Rough figures, taken from calculations and perturbed at random

Within approximate HSE06, substitutional tungsten on the hafnium sublattice paired with a missing oxygen atom in HfZrO4 in Pc (an ordered alloy) is found to have a binding energy for W_Hf(+2) + v_O(+2) → W_Hf–v_O(+4) of 0.09 eV. The 1NN complex of C at a site normally held by O with one Ge atom in place of a host Zr atom in monoclinic ZrO2 in P21/c was studied in approximate HSE06, where its fixed-charge binding energy for C_O(+2) + Ge_Zr(0) → C_O–Ge_Zr(+2) equals 2.77 eV. Substitutional B on the Al site paired with O substituting for N at nearest-neighbour distance in wurtzite AlN was studied in approximate HSE06, where its binding energy with pair and constituents neutral equals 1.58 eV. Within approximate HSE06, the N_O-Zr_Al complex in α-Al2O3 in R-3c is found to have a binding energy associated with N_O(-1) + Zr_Al(+1) → N_O–Zr_Al(0) of 0.67 eV.